Approximate values: calculated results with some random noise added.

Turning to the Si$_{0.5}$Ge$_{0.5}$/Ge(001) heterojunction with an interfacial Ge or Si atom replaced by Tl (1.55 × 10¹⁴ atoms per square centimeter) (remark: the alloy is an ordered stand-in), the approximate r2SCAN energy for Ge-site substitution in the second atomic layer of Ge with respect to the main interfacial site amounts to about -0.08 eV.
Entry for a nearest-neighbor $\mathrm{Ge_{In}}$–$\mathrm{N_{O}}$ pair in bixbyite In$_2$O$_3$ (Ia$\bar{3}$): approximate HSE06 metastable (+/0) donor level below the conduction band = about 1.29 eV.
The value we adopt for the approximate r2SCAN+rVV10 with HSE06 band edges hole injection barrier of a cubic Nb$_3$Te (100) contact on orthorhombic YScO$_3$ (100) (remark: this method failed a lab check: a barrier's change between two metals on one substrate) is about 3.77 eV.
The approximate r2SCAN result for the E$_{seg}$ (relative to bulk In$_{0.5}$Ga$_{0.5}$P) of B substituting for Ga or In at the In$_{0.5}$Ga$_{0.5}$P/GaAs(001) interface (0.78 × 10¹⁴ atoms per square centimeter) is -0.08 eV.
Property: conduction band offset (PtTeS relative to WSeTe); system: a vertical PtTeS/WSeTe heterostructure of monolayers (remark: unreliable, as it has next to no gap); approximate r2SCAN+rVV10 with HSE06 band edges value: about -1.69 eV.
Approximate r2SCAN | crystalline TiWN$_2$ on an a-HfO$_2$ substrate, interfacial oxygen 4.5 nm⁻² (remark: a learned potential made the glass) | work of adhesion W$_{ad}$ for rigid separation | 4.3 J/m2
The approximate r2SCAN functional places the (−/2−) double acceptor level above the valence band for a nearest-neighbor $\mathrm{V_{As}}$–$\mathrm{H_{i}}$ pair in zinc blende AlAs (F$\bar{4}$3m) at 1.13 eV.
For C in place of Ge or Si at the interface of Si0.5Ge0.5 on Si(001) (1.69×10¹⁴ per cm²) (remark: the alloy is an ordered stand-in), the partition energy in Si$_{0.5}$Ge$_{0.5}$ relative to Si at the approximate r2SCAN level of theory is 0.14 eV.
Turning to GaGeTe on SnS, the approximate r2SCAN+rVV10 with HSE06 band edges conduction band offset (GaGeTe relative to SnS) amounts to -0.59 eV.
Based on approximate r2SCAN, the complex binding energy (($\mathrm{Ga_{Hf}}$-$\mathrm{Ga_{Hf}}$) (q = -2) formed from $\mathrm{Ga_{Hf}}$ (q = -1) + $\mathrm{Ga_{Hf}}$ (q = -1), energy released on pairing) for a nearest-neighbor $\mathrm{Ga_{Hf}}$–$\mathrm{Ga_{Hf}}$ pair in ordered Hf$_{0.5}$Zr$_{0.5}$O$_2$ (Pc, atomically ordered alloy) is estimated at -0.16 eV.
At the approximate HSE06 level, the metastable (3+/2+) triple donor level above the valence band for Al on Zn's site next to a vacancy of O in wurtzite ZnO (P63mc) is 1.9 eV.
Note that the approximate r2SCAN three-dimensional diffusion barrier (upper limit) for F migration by the interstitial mechanism in NiSi (Pnma, orthorhombic) is 1.16 eV.
Turning to Mg on Ga's site next to N on O's site in β-Ga2O3 (C2/m) (remark: Mg_Ga–N_O(+1) is lower with its parts further apart; Mg_Ga–N_O(+1) has rearranged away from the named sites; the host may rearrange around Mg_Ga–N_O(+1)), the approximate r2SCAN (3+/+) transition level above the valence band amounts to about 0.1 eV.
The change in the band discontinuities (GaAs minus germanium) that approximate r2SCAN assigns to Pb_Ge at the GaAs/Ge(110) heterointerface (1.46 × 10¹⁴ atoms per square centimeter) is 0.05 eV.
[approximate r2SCAN (VASP, relaxed)] The segregation energy with respect to a bulk site for the C-for-Si substitution at plane 3, site 1 (4-fold coordinated by Si) in a-Ni$_{0.50}$Si$_{0.50}$-on-Si contact sample 3 is about -0.2 eV.
